Surrogate-model predictions for materials that may not exist.

Calculations on Fe1 Mn1 Pd1 S3 in #11 with ML-r2SCAN+rVV10 yield a Debye temperature of the mean phonon frequency of 391 K.

Calculations on Mg2Ca2P2O in I4/mmm with ML-r2SCAN yield a Debye temperature of the mean phonon frequency of 478 K.

With ML-r2SCAN, we obtain for Al3 Co2 Si1 in #227 a Debye temperature of the mean phonon frequency of 526 K.

With ML-r2SCAN, we obtain for Mn2Ga3Ni4Ag6Se18 in P3 a Debye temperature of the mean phonon frequency of 263 K.

Calculations on Br1 Ca8 P5 in #82 with ML-r2SCAN yield a Debye temperature of the mean phonon frequency of 347 K.

Calculations on Ge2 Ni1 Ru3 in #72 with ML-r2SCAN yield a Debye temperature of the mean phonon frequency of 343 K.

Calculations on sodium triniobate in #72 with ML-r2SCAN yield a Debye temperature of the mean phonon frequency of 717 K.

With ML-r2SCAN+U, we obtain for nickel(II) metaphosphate in #60 a Debye temperature of the mean phonon frequency of 1025 K.

Calculations on Al7 Sn1 Sr5 Zr1 in #227 with ML-r2SCAN yield a Debye temperature of the mean phonon frequency of 307 K.

Calculations on O3 Ra1 Tc1 in #166 with ML-r2SCAN yield a Debye temperature of the mean phonon frequency of 585 K.

With ML-r2SCAN, we obtain for CdSb2 in P21/c a Debye temperature of the mean phonon frequency of 208 K.

With ML-r2SCAN+rVV10, we obtain for Al2 Ga2 Li2 S1 Te5 in #2 a Debye temperature of the mean phonon frequency of 334 K.